# Learned estimates of DFT results for real and hypothetical materials (not calculations)

With ML-HSE06, we obtain for LiTl$_{4}$F$_{5}$ (space group No. 2) a predicted energy gap of 3.39 eV.